These calculated values have been blurred a little, so none is exact

sphalerite-type CdTe, complex of the Cd monovacancy and Ag at a site normally held by Cd at nearest-neighbour separation / approximate HSE06 (remark: Ag_Cd–v_Cd can rearrange into a lower defect) / energy of the -1/-2 transition above the valence band top: 0.84 eV
GaN, Ni atom at an interstitial site with charge +2, wurtzite, unpaired electrons: 2 / approximate HSE06 / migration barrier (within the (0 0 1) plane): 1.79 eV
zinc-blende GaAs (F-43m), B_Ga-N_As complex / approximate HSE06 / charge-neutral pair binding energy: -1.18 eV
monoclinic ZrO2, complex of lanthanum on the zirconium site and a H_i interstitial / approximate HSE06 (remark: the host may rearrange around La_Zr–H_i(+2)) / (+2/+1) level measured from the valence band maximum: 0.24 eV
bulk hexagonal BN, nearest-neighbour pair of the C-on-B substitution and Mg at a site normally held by B / approximate HSE06 / charge-conserving binding energy for C_B(+1) + Mg_B(0) → C_B–Mg_B(+1): 0.9 eV
SiGe, ordered as zinc blende (the real alloy is random), interstitial F next to interstitial F / approximate HSE06 (remark: F_i–F_i(0) can rearrange into a lower defect; F_i(+1) can rearrange into a lower defect; F_i can rearrange into a lower defect) / binding energy (positive if they attract) (F_i(-1) + F_i(+1) → F_i–F_i(0)): 1.26 eV
4H-SiC, Al_Si substitutional defect paired with Be on the Si sublattice at nearest-neighbour distance / approximate HSE06 (remark: Al_Si–Be_Si(+1) may not be converged; at or just beyond a band edge in HSE06) / transition level below conduction band (+1/0): 3.39 eV
quartz-type GeO2, interstitial Cl with charge -1 / approximate r2SCAN / migration barrier (along [0 0 1]): 0.05 eV
fluorite CaF2, complex of substitutional Na on the Ca site and O substituting for F at nearest-neighbour separation / approximate HSE06 (remark: the host may rearrange around Na_Ca–O_F(0); the host may rearrange around O_F(+1)) / binding energy associated with Na_Ca(-1) + O_F(+1) → Na_Ca–O_F(0): 0.79 eV
α-quartz SiO2, carbon on the silicon site beside aluminum at a silicon site / approximate HSE06 / 0/-1 charge-state transition energy above the VBM: 1.89 eV
α-Al2O3, nearest-neighbour pair of Si on the Al sublattice and a single Ca atom replacing Al / approximate HSE06 / thermodynamic +2/+1 level above the valence band: 0.78 eV
ferroelectric orthorhombic HfO2, oxygen atom at an interstitial site beside silicon substituting for hafnium / approximate HSE06 / binding energy for E_F pinned at mid-gap: 0.99 eV